These calculated values have been blurred a little, so none is exact

Calculations on the N vacancy next to Sc occupying one Al site in w-AlN with approximate HSE06 (remark: at or just beyond a band edge in HSE06) yield a transition level above valence band (-2/-3) of 5.33 eV. With approximate HSE06, we obtain for the H_i defect directly beside the Sc_Hf substitutional defect in polar orthorhombic HfO2 a E(+1/0) − E_VBM of 0.39 eV.